* glassy GeAsS (atomic ratio Ge:As:S = 26:21:53): ML-r2SCAN+D3 (remark: a learned potential made the glass) formation energy E_f -0.2 eV per atom
* glassy Ti–Al–Y–Si–O (19 at.% Ti, 8.3 at.% Al, 7.2 at.% Y, 1.4 at.% Si and 64.1 at.% O): ML-DFT-r2SCAN (remark: a learned potential made the glass) formation energy E_f -3.1 eV per atom
* glassy GaSiTeS (atomic ratio Ga:Si:Te:S = 48:6:9:37): ML-r2SCAN+D3 (remark: a learned potential made the glass) formation energy E_f -0.5 eV per atom
* amorphous As38Ga7Se55: ML-r2SCAN+D3 (remark: a learned potential made the glass) formation energy E_f -0.1 eV per atom
* glassy Al–Sr–O (37.4 at.% Al, 3.3 at.% Sr and 59.3 at.% O): ML-DFT-r2SCAN (remark: a learned potential made the glass) formation energy E_f -3.1 eV per atom
* amorphous As45La31Al20Sc4 oxide: ML-DFT-r2SCAN (remark: a learned potential made the glass) formation energy E_f -2.8 eV per atom
* glassy Al–Si–Y–O (16.2 at.% Al, 11.7 at.% Si, 9.8 at.% Y and 62.3 at.% O): ML-DFT-r2SCAN (remark: a learned potential made the glass) formation energy E_f -3.3 eV per atom
* glassy Si–Ta–Mg–O–N (26.8 at.% Si, 7.9 at.% Ta, 1.1 at.% Mg, 44.4 at.% O and 19.9 at.% N): ML-DFT-r2SCAN (remark: a learned potential made the glass) formation energy E_f -2.2 eV per atom